Estimates for ideal, clean interfaces

compound  functional  remark  result
Pm-3m MgPd(110) on Pnma GaO2H(100)  surrogate r²SCAN+rVV10  this method failed a lab check: work of separation  interface separation energy 0.71 J/m2
tetragonal Ti5Se4 (100) with an orthorhombic Mo2C (010) overlayer  surrogate r²SCAN+rVV10  -  interface separation energy 2.24 J/m2
orthorhombic LaAsTe (001) with a rhombohedral RbDyS2 (10-11) overlayer  surrogate r²SCAN+rVV10  -  interface separation energy 0.87 J/m2
orthorhombic perovskite NdGaO3 (110) with a TiO2 (101) (P4_2/mnm) overlayer  surrogate r²SCAN+rVV10  -  interface separation energy 1.89 J/m2
Pb(111) on CoO-ended PtCoO2(01−11) (delafossite structure)  surrogate r²SCAN+rVV10  this method has passed no lab check, and failed one on pairs that react  work of interfacial separation per unit area 1.67 J/m2
cubic ZrB12 (110) with a hexagonal WC (10-10) overlayer  surrogate r²SCAN+rVV10  -  interface separation energy 4.24 J/m2
γ-Ni (100) with a monoclinic CoGe (110) overlayer  surrogate r²SCAN+rVV10  -  interface separation energy 3.82 J/m2
cubic HgF2 (111) with a tetragonal YB4 (100) overlayer  surrogate r²SCAN+rVV10  this method failed a lab check: work of separation  interface separation energy 4.23 J/m2
tetragonal ZnCN2 (110) with a cubic ScSe (100) overlayer  surrogate r²SCAN+rVV10  this method failed a lab check: work of separation  interface separation energy 0.77 J/m2
tetragonal KInTe2 (110) with an orthorhombic NbB (010) overlayer  surrogate r²SCAN+rVV10  this method failed a lab check: work of separation  interface separation energy 2.15 J/m2
orthorhombic InGaN2 (010) [wurtzite (10-10)] with a rhombohedral LiPb (11-20) overlayer  surrogate r²SCAN+rVV10  this method failed a lab check: work of separation  interface separation energy 1.5 J/m2
Zn (0001) on VC (110) (rock salt structure)  surrogate r²SCAN+rVV10  this method has passed no lab check, and failed one on pairs that react  work of interfacial separation per unit area 2.66 J/m2
rhombohedral RbLuSe2 (0001) with a trigonal BiPO4 (0001) overlayer  surrogate r²SCAN+rVV10  -  interface separation energy 0.57 J/m2
P63/mmc Ru(0001) on R-3m Bi(0001)  surrogate r²SCAN+rVV10  -  interface separation energy 1.51 J/m2
Ba(110) on VB(101) (CrB structure)  surrogate r²SCAN+rVV10  this method has passed no lab check, and failed one on pairs that react  work of interfacial separation per unit area 2.1 J/m2
tetragonal HfH2 (112) with a D8m W5Si3 (110) overlayer  surrogate r²SCAN+rVV10  -  interface separation energy 3.27 J/m2